Machine-learned estimates follow: all values approximate what the named method would give, and none is a calculation or measurement. Some random noise has been added.

Here the segregation energy (best interface site versus semiconductor bulk, negative values favour pile-up) for the S-on-Si substitution at the Si(001) face beneath a layer of Hf (remark: an idealized interface) is given by surrogate r²SCAN as -2.8 eV.
For the platinum–carbon complex (Pt_{i}–C_{i}) in 2H-MoS2, surrogate HSE06 gives the pairing energy (neutral pair from neutral constituents, energy released on pairing) as 1.4 eV.
Using surrogate r²SCAN, we find that the dopant segregation energy (best interface site relative to the semiconductor interior, negative if the interface is preferred) for Cr3Si on Si(001) with Mg at a site normally held by Si at the interface (remark: an idealized interface) is about -3.6 eV.
Using surrogate r²SCAN+rVV10, we find that the film-substrate work of separation (including relaxation, with the impurity remaining on the surface where it is more stable) for an interface holding 12.8 atoms/nm² of C between Ag(001) and PdCoO2(01-12) (remark: this method has passed no lab check, and failed one on pairs that react) is 0.99 J/m².
Our surrogate r²SCAN estimate of the work of adhesion (energy per area to part the interface into relaxed surfaces, leaving the impurity where the energy is lower) for an overlayer of NiAl(110) on Ti-terminated TiB2(0001) with 8.0 atoms/nm² of C at the buried interface (remark: not checked against measurements) is 3.74 J/m².
For C on Zn's site next to O on Se's site in zinc-blende ZnSe (F-43m), the binding energy (neutral pair from neutral constituents, positive means attraction) at the surrogate HSE06 level of theory is 1.11 eV.
The surrogate HSE06 value of the defect-pair binding energy for one Si atom in place of a host Mo atom and the F-on-Se substitution in adjacent positions in the MoSe2 monolayer lattice (remark: all defects neutral) is 2.2 eV.
With surrogate HSE06, the E$_{bind}$ for neutral pair from neutral constituents (positive if bound) for Li on Si's site next to interstitial Mn in diamond cubic Si (Fd-3m) is about 2.60 eV.
The segregation energy (energy change on moving the dopant from inside the semiconductor to its most stable interface site) obtained with surrogate r²SCAN for the Ni3Sb/Si(111) interface with one Nb atom in an interstitial position (remark: an idealized interface) is -1.8 eV.
This section concerns Ti at an interstitial site at the interface of SiGe(001) with an overlayer of CoSi2 (fluorite type) (remark: an idealized interface), whose dopant segregation energy (positive if the dopant prefers the semiconductor interior to every interface site) in surrogate r²SCAN is about -3.25 eV.
